Estimates, from a fitted model

For each compound: ML-estimated fundamental band gap [eV]; ML-estimated dielectric constant ε_∞; ML-estimated energy of formation [eV atom⁻¹]
Rb0.25K0.75NdS2 = 3.58 4.6 -2.11
OS2Tm2 = 3.20 5.4 -2.96
NaRb0.15Li0.85Sb2S4 = 1.65 7.3 -0.75
Hf0.6Y0.4O1.94 = 5.05 4.2 -3.87
Y2MgS4 = 3.31 4.8 -2.18
AlB14Au = 1.55 8 -0.06
Nb2Ag4S11 = 1.95 6.3 -0.50
Pr2ZnSe4 = 1.84 7.6 -1.79